Estimates, from a fitted model

For each compound: ML-estimated band-gap energy [eV]; ML-estimated formation enthalpy [eV/atom]
Tb0.57Ce0.43O1.9 (terbium cerium oxide): 3.0, -3.71
BaV2.85Fe0.15O8: 1.5, -2.61
AgAlAs2Te6: 0.67, -0.19
K0.94Rb0.06YTe2O6: 3.7, -2.06
AgYGeS4: 2.6, -1.10
KTe3Ag5: 0.60, -0.33
Ba3BiS4Cl: 2.2, -1.90
SiAg8Se6: 1.1, -0.23